Estimated by a model fitted to DFT

| formula | theory | remark | W_sep [J m⁻²] |
|---|---|---|---|
| Pnma PtSi(101) on P42/mnm RuO2(110) | ML-estimated r²SCAN+rVV10 | - | 2.18 |
| Fm-3m Tl2PtCl6(110) on Cmcm InI(111) | ML-estimated r²SCAN+rVV10 | - | 0.26 |
| P42/mnm IrO2(110) grown on Pm-3n V3Sn(100) | ML-estimated r²SCAN+rVV10 | - | 4.35 |
| Pca21 CoAsS(010) grown on Cmcm AgCuS(010) | ML-estimated r²SCAN+rVV10 | - | 1.1 |
| Cmcm SrSn(001) grown on C2/m Ga4GeO8(001) | ML-estimated r²SCAN+rVV10 | this method failed a lab check: work of separation | 1.33 |
| Pm-3m HoHg(100) grown on P4/nmm WO3(001) | ML-estimated r²SCAN+rVV10 | this method failed a lab check: work of separation | 3.9 |
| Fm-3m Co(111) grown on I4/m Zr5Te4(100) | ML-estimated r²SCAN+rVV10 | - | 1.9 |
| W(110) on a LaOCl(001) (matlockite type) substrate | ML-estimated r²SCAN+rVV10 | this method failed a lab check: a work of adhesion's change between two substrates | 0.65 |